* Pnma Sb2S3 (101)/Pm-3m BaZrO3 (100) interface: ML-r2SCAN+rVV10 with HSE06 band edges valence band lineup (Sb2S3 measured from BaZrO3) 1.26 eV
* F-43m GaP (111)B/C2/m HgCdO2 (100) interface: ML-r2SCAN+rVV10 with HSE06 band edges valence band lineup (GaP measured from HgCdO2) 1.14 eV
* Fd-3m ZnAl2O4 (100)/I4mm BaSrTi2O6 (110) [perovskite (100)] interface: ML-r2SCAN+rVV10 with HSE06 band edges valence band lineup (ZnAl2O4 measured from BaSrTi2O6) -1.47 eV
* Pnma Mg2SiO4 (100)/Pnma SrY2O4 (100) interface, lattice match 2: ML-r2SCAN+rVV10 with HSE06 band edges valence band lineup (Mg2SiO4 measured from SrY2O4) -1.04 eV